Estimates for ideal, clean interfaces

According to ML-predicted r²SCAN+rVV10, the tetragonal Ta2B (001)/orthorhombic Bi2TeO5 (100) interface (remark: this method failed a lab check: work of separation) has a work of separation of 2.67 J/m².